Estimated by a model fitted to DFT

## polar orthorhombic HfO2, nearest-neighbor pair of a N interstitial and Al substituting for Hf
estimated HSE06 results
remark: shallow levels aren't counted
ε(-1/-2) referenced to the valence band edge: 3.08 eV

## Hf0.5Zr0.5O2 in hafnia's polar orthorhombic form, with Hf and Zr in alternate (001) planes, Ti substituting for Zr in the first coordination shell of substitutional C on the O site
ML-estimated HSE06 results
remark: shallow levels aren't counted
transition level above valence band (+6/+4): 2.33 eV

## 4H-SiC (space group P63mc), Cl substituting for Si beside Be replacing a Si atom
ML-predicted HSE06 results
remark: shallow levels aren't counted
+1/0 charge-state transition energy above the VBM: 1.47 eV

## α-Al2O3, nearest-neighbour configuration of a single K atom replacing Al and a single O vacancy
ML-HSE06 results
remark: shallow levels aren't counted
transition level above valence band (+2/+1): 0.84 eV